compound  space group  method  electron band mass [m_e]
Cs5FCl4  C2/m, no. 12  ML-r²SCAN+rVV10  0.4